| Crystal | Symmetry | Theory | Formation energy from the elements [eV/atom] |
|---|---|---|---|
| Hf5O2Ga5 | P321 | ML-DFT-r2SCAN | -1.20 |
| GaSc₂ErLiH₅ | P1 | ML-DFT-r2SCAN | -0.64 |
| Ba6GaSb2 | P-62m | ML-r²SCAN+rVV10 | -0.83 |
| Ag₂CoSc₅ | Pbam | ML-DFT-r2SCAN | -0.17 |
| BaSr5Au3 | P2/m | ML-DFT-r2SCAN | -0.56 |
| Ir₃Ru₂Cu | P6̄2m | ML-DFT-r2SCAN | 0.03 |
| NbZr₃B₇ | Cmcm | ML-DFT-r2SCAN | -0.95 |
| CaPd(PO4)2 | P-3 | ML-DFT-r2SCAN | -2.11 |
| SnGa₂MgAs₄ | I4̄2m | ML-r²SCAN+rVV10 | -0.40 |
| La₅Mn₂Ta | Fmm2 | ML-DFT-r2SCAN | 0.13 |
| CeB2PbBr10 | P213 | ML-DFT-r2SCAN | -1.11 |
| Fe2Au3Si | P-3m1 | ML-DFT-r2SCAN | 0.06 |